Estimated by a model fitted to DFT

P42/n Zr3Si(100) on Pm-3m HoHg(110)
functional: surrogate r2SCAN+rVV10
work of separation: 2.67 J/m²

fcc Ag(100) grown on orthorhombic Ag3Sn(100)
functional: surrogate r2SCAN+rVV10
work of separation: 1.94 J/m²

rock-salt TbAs(100) grown on cubic TbHg(100)
functional: surrogate r2SCAN+rVV10
work of separation: 1.97 J/m²

tetragonal CoSn2(100) grown on L12 NbRh3(111)
functional: surrogate r2SCAN+rVV10
work of separation: 2.82 J/m²

trigonal HfSe2(0001) grown on orthorhombic BaPdS2(010)
functional: surrogate r2SCAN+rVV10
work of separation: 0.41 J/m²

tetragonal BiOCl(001) grown on antifluorite Li2O(111)
functional: surrogate r2SCAN+rVV10
work of separation: 0.28 J/m²

Fe(110) on Nb-ended Nb2AlC(0001) (211 MAX structure)
functional: surrogate r2SCAN+rVV10
remark: this method has passed no lab check, and failed one on pairs that react
work of separation: 5.1 J/m²

hexagonal Co(0001) grown on rhombohedral SrSn2As2(0001)
functional: surrogate r2SCAN+rVV10
work of separation: 1.45 J/m²

I4/mcm Mo2B(001) on Pm-3n Nb3Sn(100)
functional: surrogate r2SCAN+rVV10
work of separation: 4.83 J/m²

γ′-Cu3Al(001) grown on SiO2(100) [P41212]
functional: surrogate r2SCAN+rVV10
remark: this method failed a lab check: work of separation
work of separation: 2.17 J/m²

tetragonal TaO2(100) grown on cubic ZrN(100)
functional: surrogate r2SCAN+rVV10
work of separation: 1.37 J/m²

film of K(110) on Mo2C(111)
functional: surrogate r2SCAN+rVV10
remark: this method has passed no lab check, and failed one on pairs that react
work of separation: 1.02 J/m²

trigonal Er2O2Se(01-11) grown on cubic CeO2(110)
functional: surrogate r2SCAN+rVV10
work of separation: 1.08 J/m²

tetragonal Ti3Ge(110) grown on orthorhombic ScGe2(010)
functional: surrogate r2SCAN+rVV10
work of separation: 2.97 J/m²

tetragonal AlInAs2(100) [zincblende (110)] grown on tetragonal MgH2(101)
functional: surrogate r2SCAN+rVV10
work of separation: 0.96 J/m²

β-W(100) grown on cubic YH2(110)
functional: surrogate r2SCAN+rVV10
work of separation: 2.89 J/m²

P-62m Pd2Ge(11-21) on Pnma NiSi(111)
functional: surrogate r2SCAN+rVV10
work of separation: 3.03 J/m²

trigonal CaSb2O6(10-11) grown on wurtz-stannite Cu2HgSiS4(010)
functional: surrogate r2SCAN+rVV10
work of separation: 0.44 J/m²

tetragonal CoSn2(101) grown on cubic YIr2(110)
functional: surrogate r2SCAN+rVV10
work of separation: 3.18 J/m²

L21 Co2FeAl(100) grown on cubic SrZrO3(100)
functional: surrogate r2SCAN+rVV10
remark: this method failed a lab check: work of separation
work of separation: 2.82 J/m²

rock-salt PaAs(100) grown on tetragonal ZrO2(100)
functional: surrogate r2SCAN+rVV10
remark: this method failed a lab check: work of separation
work of separation: 1.32 J/m²

rhombohedral Cs2O(10-14) grown on PbFCl-type BaHBr(001)
functional: surrogate r2SCAN+rVV10
work of separation: 0.24 J/m²

fcc Cu(110) grown on tetragonal Fe2B(211)
functional: surrogate r2SCAN+rVV10
work of separation: 3.3 J/m²

hexagonal TaB2(0001) grown on C15 YPt2(110)
functional: surrogate r2SCAN+rVV10
work of separation: 4.49 J/m²

cubic YZn(100) grown on tetragonal Pb2ZrTiO6(110) [perovskite (100)]
functional: surrogate r2SCAN+rVV10
remark: this method failed a lab check: work of separation
work of separation: 2.33 J/m²

cubic TiIr3(110) grown on B27-TiB(001)
functional: surrogate r2SCAN+rVV10
work of separation: 5.44 J/m²

film of CuZn(110) on Zr-terminated SrZrO3(010)
functional: surrogate r2SCAN+rVV10
remark: this method failed a lab check: a work of adhesion's change between two substrates
work of separation: 1.04 J/m²

film of Li(110) on KCl(001)
functional: surrogate r2SCAN+rVV10
remark: this method failed a lab check: a work of adhesion's change between two substrates
work of separation: 0.27 J/m²

P63/mmc Zr2InN(0001) on Cmcm Ta3N5(110)
functional: surrogate r2SCAN+rVV10
remark: this method failed a lab check: work of separation
work of separation: 3.62 J/m²

film of TiN(001) on V2C(111)
functional: surrogate r2SCAN+rVV10
remark: this method has passed no lab check, and failed one on pairs that react
work of separation: 3.03 J/m²

tetragonal CuMnAs(001) grown on perovskite CaSnO3(001)
functional: surrogate r2SCAN+rVV10
remark: this method failed a lab check: work of separation
work of separation: 1.86 J/m²

AuCu3-type TmIn3(110) grown on fcc Cu(111)
functional: surrogate r2SCAN+rVV10
work of separation: 2.33 J/m²